# Estimates from a network trained on simulations for possibly hypothetical materials (not calculations)

Crystal & Space group & Case & Method & Remark & Result \\
\hline
Ga(010) on a SrO-terminated SrTiO3(001) substrate & - & - & ML-r2SCAN+rVV10 & this method failed a lab check & work of separation 0.83 J/m² \\
CrON & C2/m & - & ML-r²SCAN & - & mean electron effective mass 2.9 m_e \\
cubic Hf7 N9 Nb2 & Fm-3m & (210) surface & ML-r²SCAN & - & surface energy 2.11 J/m2 \\
rhombohedral As2 Fr2 Mg1 Rb2 & R-3m & - & ML-r2SCAN+rVV10 & without LO-TO splitting & highest zone-center phonon frequency 340 cm-1 \\
film of RhSi(110) on hexagonal CdS(11-20) & - & - & ML-r2SCAN+rVV10 with HSE06 band edges & this method failed a lab check & electron barrier 0.24 eV \\
cubic Hf3 Mn3 Ni14 & I-43m & (100) surface & ML-r²SCAN & - & work function 4.40 eV \\
orthorhombic B1 Ga1 S4 Sr1 & Pnma & - & ML-r²SCAN & - & electronic permittivity 4.53 \\
TiRu(110) on Ca2Si(001), lattice match 4 & - & - & ML-r2SCAN+rVV10 & this method failed a lab check & work of separation 2.24 J/m² \\
orthorhombic Ga1 Mg1 O4 Rh1 & Imma & - & ML-r²SCAN & - & electronic permittivity 4.77 \\
rhombohedral Cl4 Nb1 Te5 & R-3m & - & ML-r²SCAN & - & formation energy -0.68 eV/atom \\
La2Te4S11 & P4/mcc & at 300 K & ML-r²SCAN & - & isotopically pure lattice thermal conductivity 0.94 W/(m K) \\
Y9Sc3S2O & Pm-3m & - & ML-r²SCAN & - & phonon-limited resistivity at 300 K 135 μΩ cm \\
monoclinic Ca2 Mg1 N2 & P21/c & (10-3) surface & ML-r²SCAN & - & ionization energy 2.81 eV \\
GaZr on amorphous Al2O3 with 2 O/nm² between them & - & - & ML-r²SCAN & a learned potential made the glass; this method failed a lab check & effective work function 3.94 eV \\
glassy Sn54Bi24Se22 & - & - & ML-r2SCAN with HSE06's shift & a learned potential made the glass; this method failed a lab check & estimated Tauc gap 0.34 eV \\
I4/mmm TaNi2(001) on I4/mmm WSi2(101) & - & - & ML-r2SCAN+rVV10 & this method failed a lab check & work of separation 4.33 J/m² \\